These calculated values have been blurred a little, so none is exact

With approximate HSE06, we obtain for the first-neighbour pair formed by the Cl-on-S substitution and the V_S defect in zinc-blende ZnS (remark: the host may rearrange around Cl_S–v_S(0)) a binding energy associated with Cl_S(+1) + v_S(-1) → Cl_S–v_S(0) of 0.84 eV.
Calculations on a complex of substitutional Al on the Ge sublattice and Y on the Ge site in quartz-type GeO2 with approximate HSE06 (remark: Al_Ge–Y_Ge can rearrange into a lower defect; Y_Ge can rearrange into a lower defect) yield a binding energy (positive if they attract) (between neutral defects) of 1.79 eV.
With approximate HSE06, we obtain for the nearest-neighbour configuration of a single Ti atom replacing Hf and N at a site normally held by O in HfO2 (Pca21) a binding energy (positive if they attract) (N_O(+3) + Ti_Hf(0) → N_O–Ti_Hf(+3)) of 1.19 eV.
With approximate HSE06, we obtain for a complex of Be on the Si site and substitutional Ti on the Si sublattice in 4H-SiC (P63mc) a pair binding energy at total charge 0 of 0.77 eV.
Calculations on the B_Mg-B_Mg complex in B1 MgO with approximate HSE06 yield a binding energy for B_Mg(-1) + B_Mg(0) → B_Mg–B_Mg(-1) of 4.45 eV.
With approximate HSE06, we obtain for a B atom occupying an Al site paired with a Zr_Al substitution in wurtzite AlN (P63mc) a neutral complex dissociation energy of 0.75 eV.
With approximate HSE06, we obtain for the Ca_Ga-In_Ga pair in β-Ga2O3 a binding energy for all-neutral constituents of -0.28 eV.
Calculations on the Mg_Al-Ti_Al complex in α-Al2O3 with approximate HSE06 yield a binding energy for all-neutral constituents of 3.82 eV.
Calculations on W at a site normally held by Hf next to La substituting for Zr in Hf0.5Zr0.5O2 in hafnia's polar orthorhombic form, with Hf and Zr in alternate (001) planes with approximate HSE06 yield a binding energy of the neutral pair of 3.01 eV.
With approximate HSE06, we obtain for a B atom occupying a Si site next to a Se atom occupying a Si site in diamond cubic Si (Fd-3m) a binding energy of the pair in charge state 0 of 0.31 eV.
Calculations on the Li-on-Ga substitution and the O-on-N substitution side by side in hexagonal GaN with approximate HSE06 yield a binding energy (positive if they attract) (Li_Ga(0) + O_N(+1) → Li_Ga–O_N(+1)) of 0.53 eV.
With approximate HSE06, we obtain for a complex of B occupying one C site and an extra H atom between lattice sites at nearest-neighbour separation in diamond a binding energy when E_F lies at mid-gap of 1.56 eV.
With approximate HSE06, we obtain for Al occupying one B site as a nearest neighbour of a vacant B site in h-BN (P63/mmc) (remark: Al_B–v_B(0) has rearranged away from the named sites; v_B can rearrange into a lower defect) a binding energy, neutral complex from neutral partners of 2.9 eV.
Calculations on interstitial Cu in the first coordination shell of substitutional C on the O site in α-quartz SiO2 with approximate HSE06 (remark: the host may rearrange around C_O–Cu_i(-3); C_O–Cu_i(-3) may not be converged; the host may rearrange around Cu_i(-1)) yield an energy lowering upon pairing, C_O(-2) + Cu_i(-1) → C_O–Cu_i(-3) of -0.13 eV.
With approximate HSE06, we obtain for a complex of Li substituting for Zn and the Zn vacancy in zinc-blende ZnSe (remark: Li_Zn–v_Zn can rearrange into a lower defect) an energy gain upon Li_Zn(-1) + v_Zn(-1) → Li_Zn–v_Zn(-2) of -0.34 eV.
With approximate HSE06, we obtain for a nearest-neighbor pair of a H atom at an interstitial site and Y substituting for Zr in monoclinic ZrO2 (P21/c) a binding energy when E_F lies at mid-gap of 0.73 eV.
Calculations on a H interstitial next to an extra, interstitial H atom in Si2N2O (Cmc21) with approximate HSE06 (remark: the host may rearrange around H_i–H_i(-2)) yield a complex binding energy, H_i(-1) + H_i(-1) → H_i–H_i(-2) of -0.15 eV.
Calculations on Cd at an In site next to substitutional Cd on the In sublattice in zinc-blende InP (F-43m) with approximate HSE06 yield a pair binding energy at total charge -1 of 0.26 eV.
Calculations on Zr on Sc's site next to Zr on Sc's site in cubic Sc2O3 (Ia-3) with approximate HSE06 yield a defect-pair binding energy for Zr_Sc(-1) + Zr_Sc(+1) → Zr_Sc–Zr_Sc(0) of 0.94 eV.
With approximate HSE06, we obtain for F on O's site next to Sr on La's site in rhombohedral LaAlO3 a binding energy of the neutral pair of 5.17 eV.
Calculations on Mg occupying one In site next to the Zn-on-In substitution in bixbyite In2O3 (Ia-3) with approximate HSE06 yield a binding energy (positive if they attract) (between neutral defects) of 1.79 eV.
With approximate HSE06, we obtain for one Si atom in place of a host Zn atom and substitutional Cl on the O site side by side in wurtzite ZnO (P63mc) a binding energy (positive if they attract) (Fermi level at the conduction band's bottom) of -1.68 eV.